Estimated by a model fitted to DFT

diamond cubic Si, interstitial Cr directly beside a single P atom replacing Si / ML-HSE06 / pair binding energy at total charge 0: 0.16 eV
SiGe, Co on interstitial sites in charge state 0, ordered zinc-blende / ML-predicted r2SCAN / migration enthalpy: 0.42 eV
bixbyite In2O3 [Ia-3], Ni on In's site next to interstitial H / ML-HSE06 / fixed-charge binding energy for Ni_In(-1) + H_i(+1) → Ni_In–H_i(0): 0.97 eV
rhombohedral LaAlO3, S_i with charge 0 / ML-r2SCAN / energy barrier for diffusion (excluding formation): 1.25 eV
Hf0.5Zr0.5O2 in hafnia's polar orthorhombic form, with Hf and Zr in alternate (001) planes, Y_Hf-V_Zr complex / ML-estimated HSE06 (remark: shallow levels aren't counted) / ε(-3/-5) − E_V: 2.19 eV
wurtzite AlN, Mn_i interstitial beside Mg in place of one Al atom / ML-HSE06 / binding energy (attraction positive) for Mg_Al(-1) + Mn_i(0) → Mg_Al–Mn_i(-1): 0.31 eV
α-quartz SiO2 [P3221], vacancy of O next to interstitial vanadium (V, which isn't a vacancy) / ML-estimated HSE06 / Eb for n-type limit, EF = Ec (positive if bound): 1.28 eV
zinc-blende GaAs, Si_Ga-Na_i complex / ML-HSE06 / binding energy with the Fermi level at mid-gap: -0.37 eV